Estimates, from a fitted model

# ML-estimated formation enthalpy [eV/atom]; ML-estimated room-temperature thermal conductivity [W/(m K)]; ML-estimated shear modulus [GPa]; ML-estimated melting point [K]; ML-estimated characteristic Debye temperature [K]
Lu3 Pd4 -1.0 22 35.1 1613 212
Sr3O4 -2.7 2.8 43.1 1797 379
Cu3 K4 Se5 -0.8 2.7 13.3 947 204
Co1 Cu1 In1 0.02 21 46.7 1027 287
Cs1 F4 N1 -1.5 0.74 4.63 382 141
Cu1 Ho2 Pd5 -0.8 46 60 1646 297
Cu1 Ta2 0.02 25 78 1946 303
La2MnC3 -0.41 3.8 53 1849 329
Nd0.5Ni0.9Pt0.1O2 -2.1 3.0 59 1908 410
As2 Ca9 In1 N5 -1.0 2.2 40.7 1659 393
F9 In1 Se2 V2 -2.4 1.1 13.2 716 226
As2 Au1 -0.02 15 35.7 893 225
Cl6 La1 Na1 Rb2 -2.4 0.79 9.2 980 190
H12 I2 O13 -0.72 1.6 11.5 393 300
F1 Hf1 Si1 (space group No. 129) -2.0 14 84 1763 413
Cs1 Re1 Te4 -0.34 1.1 7.6 967 110
Eu1 F1 O1 -3.8 4.6 56 2060 358
Ba2 Ru2 Si3 Tl1 -0.54 3.9 31.4 1435 220
Ca1 Se3 W1 -1.1 1.7 25.7 1436 218
Al1 Fe2 -0.21 30 76 1604 494
LiY0.4Lu0.6F4 -4.0 4.1 36.4 1138 380
Ga1 Sc2 Si2 (space group No. 64) -0.73 24 64 1618 478
Ag1 O12 P3 Si2 -2.5 2.7 48.4 1124 549
Fe1.24Si1.76O4 -2.5 3.7 47.1 1476 531
Li2Zr6O13 -3.6 3.2 71 2212 515
Ge1 Se1 Sn1 -0.24 2.5 21.1 808 218
CaH4SeO6 (space group C2/c) -1.5 1.4 16.9 721 355
As0.9CuH4O5.5P0.1 -1.2 2.6 22.7 741 394
Cu5 S12 -0.13 14 26.5 815 340
Eu1 Sn2 -0.66 11 25.3 1208 192
YP2 -1.2 3.5 51 1713 408
O13 Pb6 Rb2 (space group No. 12) -1.1 1.9 28.4 1273 220